Learned estimates of DFT results for real and hypothetical materials (not simulated directly):

Cs₂Nb₂GaCl₅O₅ [I4mm] (300 K) was studied in ML-r2SCAN, where its lattice contribution to thermal conductivity in the isotopically pure limit equals 1.08 W m-1 K-1.
Within ML-r2SCAN, RbNiO2 [P-1] is found to have a hole mass of 5.8 m_e.